# Values estimated by a neural network for real and hypothetical materials (not simulated directly)

| crystal | symmetry | method | elastic constant (C12) [GPa] |
|---|---|---|---|
| ScZrCuZn | P$\bar{4}$2m | ML-r2SCAN | 78 |
| Ti$_{2}$Zr | P6/mmm | ML-r2SCAN | 68 |
| ScRe$_{2}$P | Cmcm | ML-r2SCAN | 146 |
| sodium manganese pyrophosphate | Imma | ML-r²SCAN+U | 46 |
| YRh2Si2 | I4/mmm | ML-r2SCAN | 129 |
| Pt$_{5}$S$_{4}$ | P2$_{1}$/c | ML-r2SCAN | 121 |
| ScGaPdMg | F$\bar{4}$3m | ML-r2SCAN | 86 |
| Ca$_{6}$La$_{3}$Al$_{12}$Pd$_{12}$Au$_{2}$ | P4/nmm | ML-r2SCAN | 63 |
| GeSbPt$_{4}$W$_{2}$Au$_{6}$ | P4/mmm | ML-r2SCAN | 134 |
| Nb(PF$_{6}$)F$_{4}$ | P$\bar{1}$ | ML-r²SCAN+rVV10 | 10 |
| In$_{3}$Zr$_{4}$ | P$\bar{3}$m1 | ML-r2SCAN | 70 |
| Sc$_{6}$SnTe$_{5}$ | C2/m | ML-r2SCAN | 36 |
| Mn2V3Ge | P-3m1 | ML-r2SCAN | 57 |
| Ti$_{2}$PtSn$_{5}$ | I4/mmm | ML-r2SCAN | 77 |
| MgGaF$_{5}$ | C222$_{1}$ | ML-r2SCAN | 45 |
| La8As3PS4 | R-3m | ML-r²SCAN+rVV10 | 39 |
| La$_{6}$TiNi$_{2}$Sn$_{2}$ | P4$_{2}$mc | ML-r2SCAN | 35 |
| MgNiAu2 | I-4m2 | ML-r2SCAN | 112 |
| TaPd$_{2}$Pt$_{4}$ | C2/m | ML-r2SCAN | 217 |
| CaZn$_{12}$SiNi$_{5}$ | P4/mmm | ML-r2SCAN | 60 |
| ordered Hf$_{0.125}$Ti$_{0.875}$In$_{2.75}$Ga$_{0.25}$ | P6$_{3}$/m | ML-r2SCAN | 51 |
| Ga$_{3}$CdSe$_{4}$ | P6$_{3}$mc | ML-r²SCAN+rVV10 | 33 |
| Zr3Re5Co | R-3 | ML-r2SCAN | 199 |
| KNiCrF$_{6}$ | P222 | ML-r²SCAN+U | 36 |
| ordered Hf$_{1.5}$Ti$_{1.5}$Mg | Pmmm | ML-r2SCAN | 49 |
| Ag2MnHf3Se8 | R-3m | ML-r2SCAN | 50 |
| Ag2Mn | I4/mmm | ML-r2SCAN | 72 |
| Th2N | Pmmn | ML-r2SCAN | 56 |
| TlNbO$_{4}$ | C2/m | ML-r2SCAN | 99 |
| CuMnIO$_{6}$ | P4$_{2}$nm | ML-r2SCAN | 157 |
| ordered SnSe$_{0.5}$S$_{1.5}$ | C2/m | ML-r²SCAN+rVV10 | 13 |
| ordered FeSb$_{0.75}$As$_{0.25}$ | P$\bar{6}$m2 | ML-r2SCAN | 55 |